Properties predicted by machine learning for materials that may not exist

| compound | symmetry | functional | estimated electronic band gap [eV] |
|---|---|---|---|
| tetragonal CaHgTi2O6 | #94 | ML-HSE | 3.41 |
| tetragonal Cd3Be2S5 | #119 | ML-HSE | 2.94 |
| orthorhombic Hf2Ti3Ga5N3O2 | #63 | ML-HSE | 0.00 |
| monoclinic C8H12O6Zn2 | #14 | ML-HSE | 6.65 |
| monoclinic Rh2NiAs | #11 | ML-HSE | 0.00 |
| monoclinic Na2Mn(SO4)2·6H2O | #14 | ML-HSE | 5.50 |
| tetragonal AgZn2GaS4 | #121 | ML-HSE | 2.69 |
| C14F10As4O4 | P-1 | ML-HSE | 2.72 |
| Sr2SbI | R-3m | ML-HSE | 1.71 |
| CsRbThO3 | C2/m | ML-HSE | 4.24 |
| orthorhombic RbK3O(NO2)2 | #71 | ML-HSE | 1.10 |
| orthorhombic MgC4N2H4Cl2 | #65 | ML-HSE | 3.80 |
| tetragonal La2Be2SiO7 | #113 | ML-HSE | 6.50 |
| monoclinic PdCTe | #14 | ML-HSE | 0.03 |
| triclinic C13H10Ag3P2FO5 | #2 | ML-HSE | 3.76 |
| orthorhombic Ca7Ge3O2 | #65 | ML-HSE | 0.00 |